Approximate values from a learned model for real and hypothetical materials (not first-principles results)

ordered YIn0.5Al0.5 (Fm-3m), (331)-oriented surface; ML-r2SCAN meta-GGA; work function φ 3.52 eV